{"formula": "cubic BaPdNiAl", "sg": "F-43m, #216", "xc": "ML-DFT (r2SCAN)", "interband ε2 (1.5 eV)": 15}